A machine-learned model estimated all of the following values to approximate the stated functional; they are not calculations or measurements. Some random noise has been added.

The table lists the estimated DFT (r2SCAN) interface segregation energy (lowest-energy interface site minus semiconductor bulk site) for one Ga atom in place of a host Ge atom at an interface site in the NiGe/Ge (111) stack (remark: an idealized interface) as -0.2 eV.
The table lists the estimated DFT (r2SCAN) segregation energy per dopant atom for the Yb3Si5/SiGe (001) interface with Hf at an interstitial site (remark: an idealized interface) as about -1.4 eV.
The entry for the IrSi/Si (110) heterointerface hosting a substitutional Sn atom (remark: an idealized interface) records the estimated DFT (r2SCAN) dopant segregation energy (best interface site relative to the semiconductor interior, negative if the interface is preferred) as about -0.57 eV.
The estimated DFT (r2SCAN) data give the interfacial dopant segregation energy for Nb3Ga on Si (111) with a single Mn interstitial at the interface (remark: an idealized interface) as -2.8 eV.
Evaluating the interface segregation energy (referenced to the dopant inside the semiconductor, negative if the best interface site attracts it) for an interface between Sr and Ge (111) containing a substitutional Bi atom (remark: an idealized interface) with estimated DFT (r2SCAN) gives about -1.35 eV.
